Properties predicted by machine learning for possibly hypothetical materials.

ML-HSE06 with spin–orbit coupling predicts that In<sub>0.1875</sub>Al<sub>0.8125</sub>As<sub>0.0625</sub>P<sub>0.9375</sub>/In<sub>0.625</sub>Al<sub>0.25</sub>Ga<sub>0.125</sub>P, (001) orientation, at the in-plane lattice constant of AlAs (remark: this method failed a lab check) has a conduction band offset of In<sub>0.625</sub>Al<sub>0.25</sub>Ga<sub>0.125</sub>P with respect to In<sub>0.1875</sub>Al<sub>0.8125</sub>As<sub>0.0625</sub>P<sub>0.9375</sub> of 0.33 eV.